These calculated values have been blurred a little, so none is exact

## quartz (SiO2) (space group P3221), carbon on the oxygen site next to an extra, interstitial fluorine atom
approximate HSE06 results
remark: C_O–F_i(+3) can rearrange into a lower defect; C_O–F_i(+3) may not be converged; C_O–F_i can rearrange into a lower defect; the host may rearrange around C_O–F_i(+3)
+3/+1 charge-state transition energy above the VBM: 1.66 eV